1. cubic FeCo(110) grown on AlLaP2(100) (P-4m2) [zincblende (110)]: ML-r2SCAN+rVV10 (remark: this method failed a lab check) ideal work of separation 2.60 J/m2
2. P63/mmc V2AlC(0001) on Pnnm FeP2(101): ML-r2SCAN+rVV10 with HSE06 band edges (remark: this method failed a lab check) n-type SBH 0.69 eV
3. cubic Rb2MnF6(100) surface (Fm-3m), from the bulk band edges: ML-HSE06 IP 8.80 eV
4. Pt3Sn(111)/GaTe monolayer contact: ML-r2SCAN+rVV10 unrelaxed W_sep 0.92 J/m2
5. Al0.8125Ga0.1875P/Ge on GaAs(001): ML-HSE06 + SOC (remark: this method failed a lab check) E_c(second layer) - E_c(first layer) 0.33 eV
6. tetragonal Ca2AlAg (P4/mmm): ML-r²SCAN Drude plasma energy ħΩ_p 5.36 eV
7. O in Ag at 550 K: ML-r²SCAN grain boundary segregation free energy -0.37 eV
8. orthorhombic Ti6Mn5Si (Pmmn): ML-r²SCAN (remark: without LO-TO splitting) ω_max(Γ) 346 cm^-1
9. monoclinic La2YMgO5Cl (P2_1/c): ML-r²SCAN total (electronic + ionic) dielectric constant 22.6
10. Si0.49Al0.4Ta0.11OxNy glass (N/(N+O) = 0.46): ML-r2SCAN+rVV10 (remark: a learned potential made the glass) E_form -2.14 eV atom⁻¹
11. Tl2CrS2F (C2): ML-r2SCAN and PBEsol+U total (electronic + ionic) dielectric constant 27.1
12. Fe(110) on SiC(110) (zinc blende structure): ML-r2SCAN+rVV10 with HSE06 band edges n-type SBH 0.49 eV